Neural-network predictions

Calculations on Hf-site vanadium in Lu$_4$Hf$_3$O$_{12}$ (P$\bar{1}$) with ML-r2SCAN with HSE06 band edges (remark: further charges may be stable) yield a transition level above valence band (+1/0) of 2.49 eV.